Calculated results with some random noise added

* bulk hexagonal BN, nearest-neighbor pair of beryllium on the boron site and substitutional boron on the nitrogen sublattice: approximate HSE06 transition level above valence band (-1/-2) 3.5 eV
* theta-Al2O3 in C2/m, Si_Al-V_O pair: approximate HSE06 0/-1 level, VBM-referenced 5.74 eV